Surrogate-model predictions

Compound, Symmetry, System, Method, Migration barrier [eV]
4H-carborundum, -, "migration of the Mg(C)–V(C) pair, q = -2", estimated HSE06, 4.3
zinc-blende cadmium(II) telluride, -, "migration of the Se(Te)–V(Te) pair, q = 0", surrogate r2SCAN, 1.62
zinc-blende gallium monophosphide, -, "Si(i) migration, q = 0", ML-predicted r2SCAN, 0.77
diamond-cubic carbon, -, "Ru(i) migration, q = +2", ML-predicted r2SCAN, 2.83
Si, Fd-3m, "Mg migration by the interstitial mechanism, diamond-cubic, charge 0", ML-r2SCAN, 1.29
bulk 2H-tungsten(IV) sulfide, -, "Nb(i) migration, q = +1", ML-predicted HSE06, 1.41
Al2O3, R-3c, "Mn migration by the interstitial mechanism, corundum, charge 0", ML-predicted HSE06, 2.22
HfO2, Pca21, "Mn migration by the vacancy mechanism, polar orthorhombic, on Hf's site, paired with a vacancy of Hf, charge -1", surrogate r2SCAN, 2.78
ZnTe, F-43m, "Fe migration by the interstitial mechanism, zinc-blende, charge +2", ML-predicted r2SCAN, 0.66
β-trisilicon tetranitride, -, "Br(i) migration, q = +3", ML-HSE06, 0.58
wurtzite zinc monoxide, -, "In(i) migration, q = +1", surrogate HSE06, 0.68
tetragonal zirconium(IV) oxide, -, "Ca(i) migration, q = +2", ML-estimated HSE06, 2.06